Estimates, from a fitted model

compound | ML-estimated formation enthalpy [eV atom⁻¹]
As4Zr3 = -1.14
ZrMn4Ru2O10 = -2.02
HfHo = -0.09
Cd2Ge = 0.01
AlF2 = -3.18
Ag6SI4 = -0.26
Al3Au (Pm-3m) = -0.29
Ag2Sb = 0.01
InCu3S3 = -0.47
BaSm2O4 = -3.56
FeY4 = -0.05
GaVO4 = -2.29
CuNi2 (No. 139) = -0.01
CoBi = 0.10
GaMo = -0.18
FeF4 = -2.03
Cu2O6 (No. 14) = -0.19
VRuO4 = -1.78
orthorhombic EuCoO3 = -2.41
Cs1.96K0.04SbCl6 = -1.60
GaClO = -1.89
K6SmCo3FeO9 = -1.86
Al2NiPb2O8 = -1.96
TmLiS2 = -2.10